Machine-learning estimates, not calculations

According to ML-r2SCAN+rVV10, the cobalt aluminide (100) (Pm3̄m)/FeNi₃(110) (Pm3̄m) interface has a work of separation per unit area of 5 J m⁻².
According to ML-r2SCAN+rVV10, the Zr₉S₂(001) (I4₁/amd)/MgCu₂(100) (Fd3̄m) interface has a work of separation per unit area of 3.18 J m⁻².
According to ML-r2SCAN+rVV10, the Ni₃Ge(100) (Pm3̄m)/carbon(110) (Fd3̄m) interface (remark: this method failed a lab check: work of separation) has a work of separation per unit area of 5.25 J m⁻².
At the ML-r2SCAN+rVV10 level, the tantalum hemicarbide (0001) (P3̄m1)/ScPd₃(111) (Pm3̄m) interface shows a work of separation per unit area of 4.37 J m⁻².
At the ML-r2SCAN+rVV10 level, the barium hexafluorostannate (112̄0) (R3̄)/barium hexafluorotitanate (112̄0) (R3̄m) interface shows a work of separation per unit area of 0.71 J m⁻².
According to ML-r2SCAN+rVV10, the NbIr₃(100) (Pm3̄m)/lanthanum fluoride selenide (101̄0) (P6₃/mmc) interface (remark: this method failed a lab check: work of separation) has a work of separation per unit area of 0.94 J m⁻².
At the ML-r2SCAN+rVV10 level, the zirconia(001) (P4₂/nmc)/boron nitride (100) (F4̄3m) interface shows a work of separation per unit area of 4.43 J m⁻².
At the ML-r2SCAN+rVV10 level, the chromium antimonide (101̄0) (P6₃/mmc)/hafnium nitride (100) (Fm3̄m) interface shows a work of separation per unit area of 1.29 J m⁻².
According to ML-r2SCAN+rVV10, the yttrium disilicide (101̄1) (P6/mmm)/copper diselenide (010) (Pnnm) interface has a work of separation per unit area of 1.18 J m⁻².
According to ML-r2SCAN+rVV10, Zr(0001) on HfSi2(111) (C49 structure) (remark: this method has passed no lab check, and failed one on pairs that react) has an interface separation energy of 3.77 J m⁻².
According to ML-r2SCAN+rVV10, the LaCu₂(0001) (P6/mmm)/lanthanum oxide (011̄1) (P3̄m1) interface (remark: this method failed a lab check: work of separation) has a work of separation per unit area of 0.98 J m⁻².
At the ML-r2SCAN+rVV10 level, Pm-3m TbZn(100) on I41/a HfGeO4(001) (remark: this method failed a lab check: work of separation) shows a work of separation per unit area of 3.27 J m⁻².
At the ML-r2SCAN+rVV10 level, P-3m1 AgScSe2(10-10) on P63/mmc WSe2(0001) shows a work of separation per unit area of 0.26 J m⁻².
According to ML-r2SCAN+rVV10, the LaCu₂(101̄0) (P6/mmm)/BaPd(010) (Cmcm) interface has a work of separation per unit area of 1.71 J m⁻².
At the ML-r2SCAN+rVV10 level, the interface between Cu₃Au(111) and TaN-terminated ditantalum nitride (1̄21̄1) (remark: this method has passed no lab check, and failed one on pairs that react) shows an interface separation energy of 3.21 J m⁻².
At the ML-r2SCAN+rVV10 level, the CuAu(001) (P4/mmm)/Ti₃InN(111) (Pm3̄m) interface shows a work of separation per unit area of 3.42 J m⁻².
At the ML-r2SCAN+rVV10 level, the scandium monogermanide (001) (Cmcm)/sodium chloride (100) (Fm3̄m) interface (remark: this method failed a lab check: work of separation) shows a work of separation per unit area of 0.37 J m⁻².
At the ML-r2SCAN+rVV10 level, the niobium-germanium(111) (Pm3̄n)/copper(I) iodide (101̄0) (P6₃mc) interface (remark: this method failed a lab check: work of separation) shows a work of separation per unit area of 2.03 J m⁻².
At the ML-r2SCAN+rVV10 level, I41/amd Sn(100) on I-42d CuAlSe2(101) (remark: this method failed a lab check: work of separation) shows a work of separation per unit area of 0.6 J m⁻².
At the ML-r2SCAN+rVV10 level, P-421c Pd4Se(100) on Pm-3m YMg(110) shows a work of separation per unit area of 4.1 J m⁻².
According to ML-r2SCAN+rVV10, the titanium disilicide (111) (Fddd)/lead selenide (111) (Fm3̄m) interface (remark: this method failed a lab check: work of separation) has a work of separation per unit area of 0.67 J m⁻².
At the ML-r2SCAN+rVV10 level, P63/mmc Os(10-11) on P4/mmm MnPt(101) shows a work of separation per unit area of 4.83 J m⁻².
At the ML-r2SCAN+rVV10 level, the Cr₅B₃(101) (I4/mcm)/aluminum(100) (Fm3̄m) interface shows a work of separation per unit area of 4.1 J m⁻².
According to ML-r2SCAN+rVV10, Fm-3m InTe(100) on Pm-3m ScF3(110) (remark: this method failed a lab check: work of separation) has a work of separation per unit area of 0.29 J m⁻².